Please note that all values here are machine-learned estimates of the indicated method's results, not actual calculations or measurements. Some random noise has been added.

For Ta at an interstitial site at the interface of ScP on Si(001) (remark: an idealized interface), the bulk-to-interface segregation energy at the ML-r²SCAN level of theory is -0.2 eV.
For an interface between Nb and Si(110) containing N on a host lattice site (remark: an idealized interface), the ML-r²SCAN interface segregation energy is -2.7 eV.
For a system consisting of α-cristobalite-type SiO2(001) covered first with 13.9 S atoms per square nanometre and then with Ag(111) (remark: this method failed a lab check: a work of adhesion's change between two substrates), the ML-r2SCAN+rVV10 impurity-modified work of separation is 0.59 J/m^2.
System: LaPO4(010) covered first with H at a coverage of 1.62 ML and then with Sb(0001) (remark: this method failed a lab check: a work of adhesion's change between two substrates); functional: ML-r2SCAN+rVV10; relaxed film-substrate work of separation: about 0.4 J/m^2.
